{"formula": "Mg₂FeTeSe₆", "sg": "P1, triclinic", "xc": "ML-r2SCAN+U", "θ_D [K]": 221}
{"formula": "Li₃Ru₁₂Cu", "sg": "P4/mmm, tetragonal", "xc": "ML-r2SCAN", "D(E_F) [per eV per atom]": 0.85}